Surrogate-model predictions

Crystal & Method & Work of separation [J/m^2] \\
\hline
I4/mmm Pa(110) on P63/mmc Ta2GaC(0001) & ML-estimated r2SCAN+rVV10 & 4.64 \\
cubic Al(100) with a tetragonal Hf$_{3}$Si$_{2}$(111) overlayer & ML-estimated r2SCAN+rVV10 & 3.16 \\